Output of a DFT surrogate (not first-principles results).

## Ag1 Ga5 In2 [#139]
ML-r²SCAN results
volume-normalised absorption cross-section of a small spherical particle in water over 400–700 nm: 3.64 μm²/μm³

## Li10 N7 Pr1 Th4 [#59]
ML-r²SCAN results
volume-normalised absorption cross-section of a small spherical particle in water over 400–700 nm: 20.4 μm²/μm³

## Y2CoPd3Al4 [P-4m2]
ML-r²SCAN results
volume-normalised absorption cross-section of a small spherical particle in water over 400–700 nm: 27.3 μm²/μm³

## Al3 Sr1 Y1 [#63]
ML-r²SCAN results
volume-normalised absorption cross-section of a small spherical particle in water over 400–700 nm: 19.4 μm²/μm³